# Output of a DFT surrogate for real and hypothetical materials (not first-principles results)

Compound, Symmetry, Method, Result
CaNb4O11, P6_322, ML-r2SCAN shifted to the HSE06 gap, RI at 589 nm 2.35
Ti4PtPd, Cmmm, ML-r2SCAN meta-GGA, ρλ product along the best axis 11.7 ×10⁻¹⁶ Ω m²